We used a machine-learned model to estimate what the named method would give for every value below; these are not calculations or measurements. Some random noise has been added.

[surrogate r2SCAN] The work of separation (relaxed separated slabs minus the joined interface, per unit area, with the impurity on its preferred side) for Ag(001) deposited over 13.3 atoms/nm² of C on Ta-ended 211 MAX-type Ta2AlC(0001) (remark: not checked against measurements) is 1.34 J/m2.
The surrogate r2SCAN number for the impurity-modified work of separation of In(101)/ZrO2(101) (tetragonal zirconia structure) with H at 7.9 atoms per nm² between film and substrate (remark: not checked against measurements) is 0.0 J/m2.
Note on the Pt(111)/rhenium trioxide-type ReO3(110) junction incorporating 0.42 ML of O (remark: this method has passed no lab check, and failed one on pairs that react): relaxed interfacial work of separation with surrogate r2SCAN+rVV10 is about 0.4 J/m2.
If you need the relaxed work of separation for the Nb(110)/Ta-ended TaN(0001) (tungsten carbide structure) boundary decorated with N impurities at 1.1e15 cm⁻² (remark: not checked against measurements), surrogate r2SCAN gives about 5.3 J/m2.
Modelling BaO-ended BaZrO3(001) (cubic perovskite structure) coated with Ti(0001), with 10.8 Al atoms per square nanometre at the boundary (remark: this method failed a lab check: a work of adhesion's change between two substrates) with surrogate r2SCAN+rVV10, one finds that the relaxed separation work is about 1.4 J/m².
The surrogate r2SCAN+rVV10 relaxed separation energy per unit area for Ta(110) bonded to BaO-ended BaTiO3(001) (cubic perovskite structure) with 3.2e14 C atoms per square centimetre in between (remark: this method failed a lab check: a work of adhesion's change between two substrates) is 0.8 J/m2.
Entry for the Cu(111)-on-Si-ended X1 oxyorthosilicate-type La2SiO5(010) interface carrying 7.3 H atoms per square nanometre (remark: not checked against measurements): surrogate r2SCAN relaxed work of separation = about 0.40 J/m2.
We report the surrogate r2SCAN+rVV10 relaxed work of separation (cost per unit area of detaching the film, with the impurity on the more favourable face) for an interface holding S at an areal density of 3.6 nm^-2 between Cd(0001) and Ti2N(110) (anti-rutile structure) (remark: this method has passed no lab check, and failed one on pairs that react) as 1.31 J/m2.
Note on the Au(001)/rhenium diboride-type ReB2(10-10) interface with 6.2 N atoms per square nanometre (remark: not checked against measurements): separation energy per unit area (after relaxation, impurity kept on the side that minimizes the energy) with surrogate r2SCAN is 1.3 J/m².
Using surrogate r2SCAN+rVV10, we find that the relaxed adhesion energy (work per area to split the interface, minimized over which surface keeps the impurity) for a film of Mo(110) on Sr-ended orthorhombic perovskite-type SrHfO3(101) with B impurities at 1.2e15 cm⁻² at the interface (remark: this method failed a lab check: a work of adhesion's change between two substrates) is 2.03 J/m2.
We consider an overlayer of Os(0001) on MoN(0001) (δ-MoN structure) with 0.46 ML of Ti at the buried interface (remark: not checked against measurements), for which the surrogate r2SCAN interfacial work of separation (both surfaces relaxed, impurity retained by the one that binds it more strongly) is about 3.7 J/m2.
The table lists the surrogate r2SCAN work of separation (relaxed separated slabs minus the joined interface, per unit area, with the impurity on its preferred side) for the interface between Au(001) and Ga2O3(010) (β-gallia structure) containing 8.0 atoms of Cl per square nanometre (remark: not checked against measurements) as 0.3 J/m².
The interfacial work of separation obtained with surrogate r2SCAN+rVV10 for the Ba(110)-on-MgSiN2(100) (β-NaFeO2 structure) interface carrying a sheet density of 6.2e14 H atoms per cm² (remark: this method failed its lab check) is about 1.8 J/m².
Density functional theory with surrogate r2SCAN puts the interfacial work of separation (both surfaces relaxed, impurity retained by the one that binds it more strongly) for ζ-Fe2N-type Mo2C(101) coated with Mo(110), with 4.7e14 atoms/cm² of P at the boundary (remark: not checked against measurements) at about 2.93 J/m2.
What does surrogate r2SCAN give for the relaxed film-substrate work of separation of K(110) bonded to FeB-type TiSi(001) with an amount of C equivalent to 1.29 ML in between (remark: not checked against measurements)? 0.9 J/m².
For an interface holding F at a coverage of 0.25 ML between Mg(0001) and NbC(001) (rock salt structure) (remark: not checked against measurements), surrogate r2SCAN gives the relaxed separation work (lower of the values for leaving the impurity on the film or on the substrate) as 1.2 J/m².
The surrogate r2SCAN+rVV10 number for the impurity-modified work of separation of Rh(001) deposited over 1.1e15 S atoms per square centimetre on baddeleyite-type HfO2(-111) (remark: this method failed a lab check: a work of adhesion's change between two substrates) is about 0.6 J/m2.
